Surrogate-model predictions for possibly hypothetical materials

ML-r2SCAN+rVV10 with HSE06 band edges run on monolayer GaTe on VTe2 (remark: this method failed a lab check) finished: n-type Schottky barrier = 1.21 eV
ML-r2SCAN+rVV10 with HSE06 band edges run on ML Bi2Se3 contacted by CoSi2(110) (remark: this method failed a lab check) finished: n-type Schottky barrier = -0.61 eV
ML-r2SCAN+rVV10 with HSE06 band edges run on ML GeS contacted by Re(10-10) (remark: this method failed a lab check) finished: n-type Schottky barrier = 0.81 eV
ML-r2SCAN+rVV10 with HSE06 band edges run on ML SnSe2 contacted by Pt(100) (remark: this method failed a lab check) finished: n-type Schottky barrier = 0.16 eV
ML-r2SCAN+rVV10 with HSE06 band edges run on monolayer BiOCl on NiSi2(111) (remark: this method failed a lab check) finished: n-type Schottky barrier = -0.09 eV
ML-r2SCAN+rVV10 with HSE06 band edges run on ML MoSSe (Se side down) contacted by RuAl(110) (remark: this method failed a lab check) finished: n-type Schottky barrier = 0.92 eV
ML-r2SCAN+rVV10 with HSE06 band edges run on monolayer HfS2 on VN(100) (remark: this method failed a lab check) finished: n-type Schottky barrier = 0.26 eV
ML-r2SCAN+rVV10 with HSE06 band edges run on ML HfS2 contacted by CoSi2(111) (remark: this method failed a lab check) finished: n-type Schottky barrier = 0.37 eV